Estimates, from a fitted model

For each compound: ML-estimated C11 [GPa]; ML-estimated volume per atom [Å³]
BrCdF = 89 20.4
Mn2.43Fe0.4606Cu0.0094Ca0.12Al1.98Si3O12 = 306 9.82
cubic Pt0.82Ni0.18 (space group #225) = 321 14.39
cubic CoMnPd (space group #225) = 174 13.76
praseodymium trihydride = 143 10.88
Si0.98Ag0.02 = 149 20.0
Cs2TeBr2.33Cl3.67 = 18.8 33.5
Zr0.6Hf0.4C0.96 = 474 13.01
AlCuPd2 = 231 13.60
SbS = 47.8 25.5
cubic NiPb (space group #225) = 128 18.37
CaIr3 = 298 16.92
GaMoNb = 333 15.86
hexagonal Br3KNi (space group #194) = 34.9 27.5
AsPd6.4Ru1.6 = 243 14.57
Zr0.96Hf0.04 = 142 23.3